Estimates, from a fitted model

# ML-estimated band gap [electronvolts]; ML-estimated dielectric constant; ML-estimated ion-clamped dielectric constant
Sr2Cr1.3Re0.7O6 0.35 23.6 6.7
FeBO2 3.1 8.6 3.4
In0.25Ga0.75CuS2 2.1 9.5 6.5
tetragonal ZrLi2BaSe4 (I-42m) 2.4 12.2 5.3
Bi1.9Y0.1Ga4O9 2.9 16.4 4.2
ZnTb2CuO5 2.2 14.6 4.3
Cu3NbS3.23Se0.77 2.4 6.4 5.9
Mo3Sn4Na2O16 2.9 14.4 4.2
orthorhombic Ca2.7Sr0.3Mn2O7 (Cmc2_1) 1.4 25.8 6.1
Y3BiPt3O12 1.7 16.4 6.0
KSb3S5 1.8 31.8 7.8
Cu2.09Cd1.06Ge0.912Ti0.038Se4 1.3 12.3 9
GaTeBr 2.4 9.0 5.9
Al2La3Sr6Sb3O9 1.6 18.9 6.1
Te2Sn3MoO10 2.7 20.6 4.7
Re6Sr2Se11 1.0 16.3 11